Estimates from a network trained on simulations for real and hypothetical materials:

We ran ML-r²SCAN on Zn5Pt6Mn (Cmmm) and found that its plasma frequency is 5.09 eV.
We ran ML-r2SCAN+rVV10 with HSE06 band edges on P63/mmc Mg(10-10) on Amm2 KNbO3(010) (remark: this method failed a lab check) and found that its electron barrier is -0.17 eV.
We ran ML-r²SCAN on rhombohedral Hf₂Mg₂Zr₂Mn₂Te₅ (R3m) and found that its shear modulus is 34.1 GPa.
When MgZrPtRh (F-43m) is calculated with ML-r²SCAN, the predicted band gap is 0.00 eV.
When a Pd₂B(101) [Pnnm]/MoSe₂(0001) [P6₃/mmc] junction is calculated with ML-r2SCAN+rVV10 (remark: this method failed a lab check), the work of separation is 0.83 J/m².
We ran ML-r²SCAN on Cl in Mo at 600 K and found that its free energy of segregation to grain boundaries is -2.25 eV.
When a substitutional chlorine impurity at the oxygen site (Cl_O) in lanthanum ytterbium oxide perovskite is calculated with ML-HSE06 (remark: further charges may be stable), the transition level above valence band (+1/0) is 3.62 eV.
We ran ML-HSE06 on a substitutional aluminum impurity at the titanium site (Al_Ti) in monoclinic Ga₄TiO₈ (C2/m) (remark: further charges may be stable) and found that its transition level above valence band (0/-1) is 0.96 eV.
When an orthorhombic Ba₃ZnO₄(001) slab (Pnma) (from the bulk band edges) is calculated with ML-r²SCAN, the ionization potential is 3.24 eV.
We ran ML-r²SCAN on RbLiLu2O4 (Cmcm) and found that its hole mass is 3.4 m_e.
When Al2Sn2S7 (P4/nmm) is calculated with ML-HSE06, the predicted band gap is 1.86 eV.
We ran ML-r2SCAN+rVV10 on a monoclinic Y₅WN₄(001) slab (P2/m) and found that its surface energy is 1.42 J/m².
When hydrogen on the tantalum site (H_Ta) in rhombohedral TaN₂H (R3m) (optimal growth conditions for forming the defect) is calculated with ML-r2SCAN with HSE06 band edges (remark: further charges may be stable), the formation energy with Fermi level in mid gap is 4.63 eV.
We ran ML-r2SCAN with HSE06 band edges on Tl on Zn's site in Tl2ZnB2O5 (P1) (remark: further charges may be stable) and found that its transition level above valence band (0/-1) is 1.54 eV.
When a neutral bismuth-site vacancy (V_Bi) in tetragonal ErBi₂O₄Cl (P4/mmm) (Bi-rich growth conditions) is calculated with ML-r²SCAN, the formation energy is 6.31 eV.
When Ga2GeO4F2 (I4/mmm) is calculated with ML-r²SCAN, the shear modulus is 82 GPa.